Surrogate-model predictions

Crystal  Method  Remark  W_sep [J m⁻²]
CaCN₂(11-20)/SrHfO₃(001) junction  surrogate r2SCAN+rVV10  -  1.43
Pd₂Si(0001)/TaTe₂(20-1) junction  surrogate r2SCAN+rVV10  -  1.29
SrTa₂O₆(100)/Ca₃WO₆(010) junction  surrogate r2SCAN+rVV10  -  2.46
ZrAl₃(001)/Ti₃B₄(001) junction  surrogate r2SCAN+rVV10  -  2.74
Fm-3m Pt(111) on R-3m KPrS2(10-14)  surrogate r2SCAN+rVV10  this method failed a lab check: work of separation  1.35
NiAl(110)/Ta₂C(10-10) junction  surrogate r2SCAN+rVV10  -  4.32
KTaO₃(110)/Ba₂MgWO₆(100) junction  surrogate r2SCAN+rVV10  -  1.17
Sc(0001) on La2O3(0001) (A-type sesquioxide structure)  surrogate r2SCAN+rVV10  this method failed a lab check: a work of adhesion's change between two substrates  1.8
ThIr₅(0001)/Cr₃C(010) junction  surrogate r2SCAN+rVV10  -  6.81
BaNbO₃(110)/NaH(100) junction  surrogate r2SCAN+rVV10  this method failed a lab check: work of separation  1.18
P63/mmc Os(0001) on Fd-3m Ge(111)  surrogate r2SCAN+rVV10  this method failed a lab check: work of separation  2.93
P63/mmc Ta2AlC(0001) on P-3m1 CaZn2As2(0001)  surrogate r2SCAN+rVV10  this method failed a lab check: work of separation  2.72
Hf₂Te(001)/BaMg₂Bi₂(10-11) junction  surrogate r2SCAN+rVV10  this method failed a lab check: work of separation  0.65
MgWO₄(110)/ferroelectric orthorhombic ZrO₂(110) junction  surrogate r2SCAN+rVV10  -  2.93
P-421c Pd4Se(110) on R-3m Bi4Se3(0001)  surrogate r2SCAN+rVV10  -  2
Cr₅B₃(001)/CuSe₂(010) junction  surrogate r2SCAN+rVV10  -  3.87
Ta(110)/FeP₂(010) junction  surrogate r2SCAN+rVV10  this method failed a lab check: work of separation  4.21
Cu₃Au(111) on YPO₄(100)  surrogate r2SCAN+rVV10  this method failed a lab check: a work of adhesion's change between two substrates  0.73
VB₂(10-12)/Ag(110) junction  surrogate r2SCAN+rVV10  -  2.63
Fm-3m Ir(111) on P63mc CdS(0001)A  surrogate r2SCAN+rVV10  this method failed a lab check: work of separation  2.01
SrRuO₃(010)/AlP(100) junction  surrogate r2SCAN+rVV10  this method failed a lab check: work of separation  2.46
Pr(0001)/SrMg₂Bi₂(0001) junction  surrogate r2SCAN+rVV10  this method failed a lab check: work of separation  1.45
cubic TaN(100)/CuBSe₂(110) junction  surrogate r2SCAN+rVV10  this method failed a lab check: work of separation  1.11
Co(0001) on BeAl₂O₄(101)  surrogate r2SCAN+rVV10  this method failed a lab check: a work of adhesion's change between two substrates  1.38